Values estimated by a neural network for possibly hypothetical materials (not calculations).

With ML-r2SCAN on a learned potential's paths, we obtain for migration of the Ni vacancy in tetragonal Li2MgNi (P4mm) (path: the easiest) a migration energy barrier of 0.96 eV.

With ML-r²SCAN, we obtain for TaIr5Ga2 (I4/mmm) a ΔEf of -0.51 eV/atom.

With ML-r²SCAN, we obtain for Fe3Ge on Si(110), with segregated In an interface energy E_int of 1.85 J m⁻².

Calculations on La0.35Si0.35Al0.23Ti0.07O0.927N0.522 glass with ML-r²SCAN (remark: a learned potential made the glass) yield a formation energy per atom of -2.58 eV/atom.

Calculations on the GaAs1−xPx (x = 0.0625)–Zn0.8125Mg0.1875S0.1875Se0.8125 heterointerface grown on In0.375Al0.625As(001) with ML-HSE06+SOC (remark: this method failed a lab check) yield a VBM of the first layer relative to the second layer of 1.11 eV.

Calculations on a monoclinic V3PC3(20-3) slab (C2/m) with ML-r²SCAN yield an E_vac − EF of 4.69 eV.

Calculations on F replacing O (FO) in hexagonal perovskite Ba5Ta4O15 with ML-DD-RSH-CAM (remark: further charges may be stable) yield a (+/0) donor level above the valence band of 5.23 eV.

Calculations on migration of the Se vacancy in orthorhombic HfSnSb14Se25 (Pnma) (ion charge: -2, path: the easiest) with ML-r2SCAN+rVV10 on a learned potential's paths yield a migration energy barrier of 0.81 eV.